Estimates for ideal, clean interfaces

Formula & Functional & Remark & Work of separation [J/m²] \\
\hline
hexagonal LaGa2(10-11) on a hexagonal NbN(10-10) substrate & surrogate r2SCAN+rVV10 & - & 2.06 \\
I-42d MgGeAs2(110) on P4/nmm LaSF(001) & surrogate r2SCAN+rVV10 & - & 0.66 \\
LiGaO2(010) (β-NaFeO2 type)–Be(0001) interface & surrogate r2SCAN+rVV10 & this method failed a lab check: a work of adhesion's change between two substrates & 1.61 \\
P-3m1 Ag2F(01-11) on P63/mmc Be(0001) & surrogate r2SCAN+rVV10 & - & 1.92 \\
cuprite Cu2O(110) on a cubic SrZrO3(110) substrate & surrogate r2SCAN+rVV10 & - & 1.78 \\
cubic LuS(100) on a cubic AlP(110) substrate & surrogate r2SCAN+rVV10 & this method failed a lab check: work of separation & 1.14 \\
hexagonal WB2(0001) on a tetragonal Hf2Si(101) substrate & surrogate r2SCAN+rVV10 & - & 4.61 \\
L12 VRh3(111) on a trigonal CaI2(0001) substrate & surrogate r2SCAN+rVV10 & this method failed a lab check: work of separation & 0.41 \\
orthorhombic HfTe5(010) on a cubic AlP(111)B substrate & surrogate r2SCAN+rVV10 & this method failed a lab check: work of separation & 0.24 \\
tetragonal Zr5Te4(110) on a tetragonal BaTiO3(100) substrate & surrogate r2SCAN+rVV10 & this method failed a lab check: work of separation & 1.32 \\
cubic CuI(110) on a hexagonal K3Bi(0001) substrate & surrogate r2SCAN+rVV10 & - & 0.39 \\
Al(111) on Al2SiO5(101) (andalusite structure) & surrogate r2SCAN+rVV10 & this method failed a lab check: a work of adhesion's change between two substrates & 0.89 \\
tetragonal CoPt(100) on an orthorhombic Bi2SiO5(100) substrate & surrogate r2SCAN+rVV10 & this method failed a lab check: work of separation & 2.13 \\
hexagonal Hf(0001) on a NiAs-type RhTe(10-10) substrate & surrogate r2SCAN+rVV10 & - & 3.34 \\
Fm-3m Al(110) on R-3m PtCoO2(11-20) & surrogate r2SCAN+rVV10 & - & 3.28 \\
Fm-3m Cu(100) on P63/mmc Nb4AlC3(0001) & surrogate r2SCAN+rVV10 & - & 3.97 \\
MoSi2(110) (molybdenum disilicide type)–Ir(001) interface & surrogate r2SCAN+rVV10 & this method has passed no lab check, and failed one on pairs that react & 5.3 \\
I41/amd Sn(110) on P6/mmm YCu5(10-10) & surrogate r2SCAN+rVV10 & - & 2.31 \\
tetragonal MoSi2(101) on an orthorhombic PtGe2(010) substrate & surrogate r2SCAN+rVV10 & - & 2.51 \\
rhombohedral RbLuS2(0001) on a rhombohedral Al2O3(0001) substrate & surrogate r2SCAN+rVV10 & - & 0.52 \\
orthorhombic BaTiO3(010) on an orthorhombic LaInO3(100) substrate & surrogate r2SCAN+rVV10 & - & 2.56 \\
hexagonal Zr5Ge3(10-10) on a trigonal Si3N4(10-10) substrate & surrogate r2SCAN+rVV10 & this method failed a lab check: work of separation & 3.81 \\
trigonal Ta2C(0001) on a tetragonal BaAl2Te4(100) substrate & surrogate r2SCAN+rVV10 & this method failed a lab check: work of separation & 2.02 \\
hexagonal WB2(0001) on a hexagonal Si3N4(10-10) substrate & surrogate r2SCAN+rVV10 & this method failed a lab check: work of separation & 3.84 \\